Estimates, from a fitted model

compound | ML-estimated static dielectric constant ε_s
BiGeNbSe6 = 40.7
PbTi0.67Hf0.33O3 = 277
Ge0.9P0.1Se = 16.2
Pb2Co0.9Ni0.1Ge2O7 = 19.4
La3Ti5Al15Se37 [Cc] = 20.2
BaSr(WO4)2 = 9.5
TbTiNbO6 = 28.3
Ti0.2125Ge0.0375Zr0.25Hf0.25Sn0.25O2 = 26.5
Al2Ta2ZnS9 = 13.0
Ba2YbLa2BrO6 [P21/m] = 19.7
Ca0.7Cu0.3Co0.92Fe0.16Ti1.92O6 = 52
Rb2CdF4 = 8.3
CaSc2As2O7 = 10.9
Rb5Se3 = 7.8
ScVH2O5 = 10.3
Ba5Ta1.3Nb2.7O15 = 33.6
NdTiNbO6 [Pnma] = 39.1
Li4Zn3P3ClO12 = 6.3
Nd2Ti0.09Zr1.91O7 = 29.9
Sr4SmB3O10 = 10.9
Bi0.64Y0.36VO4 = 29.2
NaEuS2O8 = 7.9
SmGaO3 = 19.6
CsZnAsO4 [Pna21] = 7.0